ML estimates for materials that may not exist (not calculations):

[ML-r2SCAN with HSE06 band edges] chromium monoboride deposited on silicon(111), with interfacial La (remark: this method failed a lab check): electron barrier = 0.3 eV
[ML-r2SCAN with HSE06 band edges] dinickel boride deposited on germanium(100) (remark: this method failed a lab check): electron barrier = 0.6 eV
[ML-r2SCAN with HSE06 band edges] dinickel boride deposited on InGaP2(110) (remark: this method failed a lab check): electron barrier = 0.8 eV
[ML-r2SCAN with HSE06 band edges] TaNi3 deposited on cadmium selenide (0001) (remark: this method failed a lab check): electron barrier = -0.3 eV
[ML-r2SCAN with HSE06 band edges] La3In deposited on silicon(111) (remark: this method failed a lab check): electron barrier = 0.3 eV
[ML-r2SCAN with HSE06 band edges] PtPb4 on β-Ga2O3(001) (remark: this method failed a lab check): electron barrier = 0.9 eV
[ML-r2SCAN with HSE06 band edges] titanium monoboride deposited on indium phosphide (110) (remark: this method failed a lab check): electron barrier = 0.3 eV
[ML-r2SCAN with HSE06 band edges] Au3In deposited on germanium(111) (remark: this method failed a lab check): electron barrier = 0.7 eV
[ML-r2SCAN with HSE06 band edges] RhSn2 deposited on germanium(111) (remark: this method failed a lab check): electron barrier = 0.7 eV
[ML-r2SCAN with HSE06 band edges] RhSb on AlAs(001) (remark: this method failed a lab check): electron barrier = 1.0 eV
[ML-r2SCAN with HSE06 band edges] iron germanide deposited on 6H-SiC(0001) (remark: this method failed a lab check): electron barrier = 0.9 eV
[ML-r2SCAN with HSE06 band edges] TiPt8 deposited on 6H-SiC(0001) (remark: this method failed a lab check): electron barrier = 1.7 eV
[ML-r2SCAN with HSE06 band edges] HfMo2 deposited on SiGe(100) (remark: this method failed a lab check): electron barrier = 0.5 eV
[ML-r2SCAN with HSE06 band edges] diplatinum silicide deposited on AlGaSb2(110) (remark: this method failed a lab check): electron barrier = 0.4 eV
[ML-r2SCAN with HSE06 band edges] Pd3Sn deposited on c-BN(110) (remark: this method failed a lab check): electron barrier = 2.5 eV
[ML-r2SCAN with HSE06 band edges] Zr2Cu on CdS(10-10) (remark: this method failed a lab check): electron barrier = 0.0 eV
[ML-r2SCAN with HSE06 band edges] zirconium trialuminide deposited on 6H-SiC(0001) (remark: this method failed a lab check): electron barrier = 0.9 eV
[ML-r2SCAN with HSE06 band edges] La2Sb deposited on Ga2AsP(110) (remark: this method failed a lab check): electron barrier = 1.0 eV
[ML-r2SCAN with HSE06 band edges] RuSb on β-Ga2O3(100) (remark: this method failed a lab check): electron barrier = 1.0 eV
[ML-r2SCAN with HSE06 band edges] MoIr3 on CdZnTe2(110) (remark: this method failed a lab check): electron barrier = 0.5 eV
[ML-r2SCAN with HSE06 band edges] hafnium carbide deposited on silicon(100) (remark: this method failed a lab check): electron barrier = 0.3 eV
[ML-r2SCAN with HSE06 band edges] Nb3Te deposited on germanium(100) (remark: this method failed a lab check): electron barrier = 0.6 eV
[ML-r2SCAN with HSE06 band edges] Ti2AlN on Ge(110) (remark: this method failed a lab check): electron barrier = 0.4 eV
[ML-r2SCAN with HSE06 band edges] V2Ga5 deposited on zinc oxide (0001) (remark: this method failed a lab check): electron barrier = 0.1 eV